{"formula": "AlAs0.4375Sb0.5625/AlAs heterojunction, coherently strained to (001)-oriented InP", "xc": "ML-HSE06 + spin-orbit coupling", "remark": "this method failed a lab check", "Ev(AlAs0.4375Sb0.5625) - Ev(AlAs) [eV]": 0.48}
{"formula": "Si0.03125Ge0.96875/MgSe heterojunction, coherently strained to (110)-oriented GaAs", "xc": "ML-HSE06 + spin-orbit coupling", "remark": "this method failed a lab check", "Ev(Si0.03125Ge0.96875) - Ev(MgSe) [eV]": 2.24}
{"formula": "In0.8125Ga0.1875As0.5625P0.4375/In0.9375Ga0.0625P heterojunction, coherently strained to (001)-oriented GaP0.3125Sb0.6875", "xc": "ML-HSE06 + spin-orbit coupling", "remark": "this method failed a lab check", "Ev(In0.8125Ga0.1875As0.5625P0.4375) - Ev(In0.9375Ga0.0625P) [eV]": 0.25}
{"formula": "Al0.1875Ga0.8125N/Mg0.3125Cd0.25Zn0.4375O on AlN(0001)", "xc": "ML-HSE06 + spin-orbit coupling", "remark": "this method failed a lab check", "Ev(Al0.1875Ga0.8125N) - Ev(Mg0.3125Cd0.25Zn0.4375O) [eV]": -0.06}